Surrogate-model predictions

PrN(100) with a Rb2HgO2(001) overlayer by ML-predicted r2SCAN+rVV10 → work of separation 0.36 J/m²
Bi(0001) bonded to Li2SiO3(100) (lithium metasilicate structure) by ML-predicted r2SCAN+rVV10 (remark: this method failed a lab check: a work of adhesion's change between two substrates) → work of separation 0.21 J/m²
PrAlO3(01-12) with a SrMnO3(100) overlayer by ML-predicted r2SCAN+rVV10 → work of separation 2.45 J/m²
Be(0001) bonded to Nb2O5(111) (B-type pentoxide structure) by ML-predicted r2SCAN+rVV10 (remark: this method failed a lab check: a work of adhesion's change between two substrates) → work of separation 1.34 J/m²
C2/m Hf2Te(001) on P6/mmm YSi2(11-20) by ML-predicted r2SCAN+rVV10 → work of separation 1.22 J/m²
P4132 Nb3Al2C(100) on P63/mmc VP(10-10) by ML-predicted r2SCAN+rVV10 → work of separation 3 J/m²
Sr3GeO(100) with a ScPt3(100) overlayer by ML-predicted r2SCAN+rVV10 (remark: this method failed a lab check: work of separation) → work of separation 2.29 J/m²
ScNbO4(110) with a zinc-blende BN(110) overlayer by ML-predicted r2SCAN+rVV10 → work of separation 1.92 J/m²
ZrGe(110) with a SrMg(100) overlayer by ML-predicted r2SCAN+rVV10 → work of separation 1.91 J/m²
Be(0001) bonded to C-terminated Ti3AlC(111) (antiperovskite structure) by ML-predicted r2SCAN+rVV10 (remark: this method has passed no lab check, and failed one on pairs that react) → work of separation 3.87 J/m²
Fd-3m MgSc2S4(110) on Fm-3m PbS(110) by ML-predicted r2SCAN+rVV10 → work of separation 0.65 J/m²
Sb2Te3(0001) with a ScAl3(110) overlayer by ML-predicted r2SCAN+rVV10 (remark: this method failed a lab check: work of separation) → work of separation 1.09 J/m²
Si2N2O(110) with a W2C(010) overlayer by ML-predicted r2SCAN+rVV10 (remark: this method failed a lab check: work of separation) → work of separation 3.18 J/m²
Li2Se(111) with a Ru7B3(0001) overlayer by ML-predicted r2SCAN+rVV10 (remark: this method failed a lab check: work of separation) → work of separation 1.55 J/m²
Ru(0001) with a ScB2(0001) overlayer by ML-predicted r2SCAN+rVV10 → work of separation 5.66 J/m²
TaP(103) with a TiSi(110) overlayer by ML-predicted r2SCAN+rVV10 → work of separation 2.6 J/m²
Pd(111) bonded to NaTaO3(120) (orthorhombic perovskite structure) by ML-predicted r2SCAN+rVV10 (remark: this method failed a lab check: a work of adhesion's change between two substrates) → work of separation 0.83 J/m²
rhombohedral InSe(0001) with a W2C(010) overlayer by ML-predicted r2SCAN+rVV10 (remark: this method failed a lab check: work of separation) → work of separation 1.52 J/m²
GaS(0001) with a CoSn2(101) overlayer by ML-predicted r2SCAN+rVV10 (remark: this method failed a lab check: work of separation) → work of separation 0.24 J/m²
NbSb2(001) with a CoSi2(110) overlayer by ML-predicted r2SCAN+rVV10 → work of separation 3.34 J/m²
AgMg(110) on MoC(10−10) (tungsten carbide structure) by ML-predicted r2SCAN+rVV10 (remark: this method has passed no lab check, and failed one on pairs that react) → work of separation 2.64 J/m²
Er(0001) with a V3Si(100) overlayer by ML-predicted r2SCAN+rVV10 → work of separation 3.33 J/m²
cubic GeTe(100) with a Co2Al9(001) overlayer by ML-predicted r2SCAN+rVV10 (remark: this method failed a lab check: work of separation) → work of separation 1.53 J/m²
Fm-3m TaC(100) on P63/mmc Dy(0001) by ML-predicted r2SCAN+rVV10 → work of separation 2.84 J/m²
Pm-3m SrTl(100) on Pm-3m Ti3InN(100) by ML-predicted r2SCAN+rVV10 → work of separation 2.49 J/m²
Pm-3m HoTl(110) on P63/mmc Ti2AlC(0001) by ML-predicted r2SCAN+rVV10 → work of separation 3.01 J/m²
MgS(100) with a Mo3Si(100) overlayer by ML-predicted r2SCAN+rVV10 (remark: this method failed a lab check: work of separation) → work of separation 1.15 J/m²
I-42d CuInSe2(110) on P4/nmm LaCuOSe(100) by ML-predicted r2SCAN+rVV10 → work of separation 0.57 J/m²
SrSn(010) with a hexagonal La(0001) overlayer by ML-predicted r2SCAN+rVV10 → work of separation 0.98 J/m²
ZnF2(100) with a Pt2Ge3(100) overlayer by ML-predicted r2SCAN+rVV10 (remark: this method failed a lab check: work of separation) → work of separation 0.59 J/m²
Ag2GeS3(100) with a CaAgAs(10-10) overlayer by ML-predicted r2SCAN+rVV10 → work of separation 1.04 J/m²
InF3(10-14) with a ZrSi(010) overlayer by ML-predicted r2SCAN+rVV10 (remark: this method failed a lab check: work of separation) → work of separation 1.1 J/m²